Machine-learning estimates for known or invented materials (not calculations)

Formula & Functional & Remark & Density [g/cm³] \\
\hline
melt-quenched amorphous 34.9La₂O₃-45SiO₂-20.2Al₂O₃ (mol%) & ML-r2SCAN+rVV10 & a learned potential made the glass & 4.61 \\
melt-quenched amorphous Si₀.₆₂Al₀.₁₉W₀.₁₉O₁.₅₇₆N₀.₃₄₆ & ML-r2SCAN+rVV10 & a learned potential made the glass & 3.61 \\
melt-quenched amorphous 54TeO₂-46SnO₂ (mol%) & ML-r2SCAN+rVV10 & a learned potential made the glass & 5.84 \\
amorphous W24Ti51P15B10 & ML-r2SCAN meta-GGA & a learned potential made the glass & 8.20 \\
melt-quenched amorphous Ge₃₇Si₂₁Te₁₇Se₂₅ & ML-r2SCAN+rVV10 & a learned potential made the glass & 4.49 \\
melt-quenched amorphous As₄₂Se₅₈ & ML-r2SCAN+rVV10 & a learned potential made the glass & 4.42 \\
melt-quenched amorphous P₅₃Ga₈Te₃₄S₅ & ML-r2SCAN+rVV10 & a learned potential made the glass & 4.23 \\
amorphous La41Si35Ga24 oxide & ML-r2SCAN+rVV10 & a learned potential made the glass & 4.80 \\
melt-quenched amorphous 61.3In₂O₃-38.7PbO (mol%) & ML-r2SCAN+rVV10 & a learned potential made the glass & 7.22 \\
melt-quenched amorphous As₁₄Ge₂₀Se₅₄Te₁₂ & ML-r2SCAN+rVV10 & a learned potential made the glass & 4.44 \\
melt-quenched amorphous 63.4ZnO-18.9Al₂O₃-14.6SnO₂-3Ga₂O₃ (mol%) & ML-r2SCAN+rVV10 & a learned potential made the glass & 4.93 \\
melt-quenched amorphous 65.3Ga₂O₃-34.7ZnO (mol%) & ML-r2SCAN+rVV10 & a learned potential made the glass & 5.25 \\
melt-quenched amorphous Sb₃₈In₁₄Se₄₈ & ML-r2SCAN+rVV10 & a learned potential made the glass & 5.58 \\
amorphous Fe65Ni18B17 & ML-r2SCAN meta-GGA & a learned potential made the glass & 7.61 \\
melt-quenched amorphous Si₆Sb₁₃Se₄₂Te₃₉ & ML-r2SCAN+rVV10 & a learned potential made the glass & 5.05 \\
amorphous La31Se69 & ML-r2SCAN+rVV10 & a learned potential made the glass & 5.67 \\
amorphous Ge50Ta26Sc24 oxide & ML-r2SCAN+rVV10 & a learned potential made the glass & 5.17 \\
amorphous Mg45W22Si22Ga11 oxide & ML-r2SCAN+rVV10 & a learned potential made the glass & 4.34 \\
melt-quenched amorphous Al₀.₆₆Si₀.₂₅B₀.₀₉O₁.₅₀₆N₀.₀₇₉ & ML-r2SCAN+rVV10 & a learned potential made the glass & 2.84 \\
amorphous Hf76Y18Sr6 oxynitride with 6% N & ML-r2SCAN+rVV10 & a learned potential made the glass & 8.46 \\
melt-quenched amorphous Ge₄₁Zn₂₁Te₃₈ & ML-r2SCAN+rVV10 & a learned potential made the glass & 5.42 \\
melt-quenched amorphous Ge₂₂Sb₁₄Si₁₀Te₅₄ & ML-r2SCAN+rVV10 & a learned potential made the glass & 5.27 \\
melt-quenched amorphous Al₀.₅₄Hf₀.₃₁Sr₀.₁₅O₀.₆₃₂N₀.₆₃₂ & ML-r2SCAN+rVV10 & a learned potential made the glass & 5.68 \\
a-Hf₅₄Co₂₉B₁₇ & ML-r2SCAN meta-GGA & a learned potential made the glass & 12.43 \\
melt-quenched amorphous Ag₂₆In₁₁S₃₄Se₂₉ & ML-r2SCAN+rVV10 & a learned potential made the glass & 5.41 \\
amorphous Si70Hf20Nb10 oxide & ML-r2SCAN+rVV10 & a learned potential made the glass & 3.59 \\
amorphous Zn39Sn37Al17As7 oxide & ML-r2SCAN+rVV10 & a learned potential made the glass & 5.63 \\
amorphous Si50Ti34Co16 oxide & ML-r2SCAN+rVV10 & a learned potential made the glass & 2.99 \\
melt-quenched amorphous 65GeO₂-35SrO (mol%) & ML-r2SCAN+rVV10 & a learned potential made the glass & 4.41 \\
melt-quenched amorphous As₃₀Te₇₀ & ML-r2SCAN+rVV10 & a learned potential made the glass & 5.49 \\
melt-quenched amorphous 55.2ZrO₂-29.9HfO₂-10.9La₂O₃-4Y₂O₃ (mol%) & ML-r2SCAN+rVV10 & a learned potential made the glass & 6.63 \\
melt-quenched amorphous B₁₄Ge₄Se₆₀Te₂₂ & ML-r2SCAN+rVV10 & a learned potential made the glass & 4.39 \\